Estimates, from a fitted model

For each compound: ML-estimated Debye temperature θ_D [K]; ML-estimated thermal conductivity [W/(cm K)]; ML-estimated bulk modulus [GPa]
copper mercury indium sulfide CuHg2InS4 (I-4): 201 0.0155 60
Ir2Rh15Se15: 270 0.051 139
CeMn2: 238 0.055 68
TmScIn: 238 0.118 67
Ti4Pd2O: 312 0.0293 186
europium iron oxide EuFe2O4: 410 0.0441 129
Hf-Pd-Al compound Hf6Pd2.3Al4.7: 317 0.146 137
Hf-V-In compound HfV2In4: 300 0.0326 102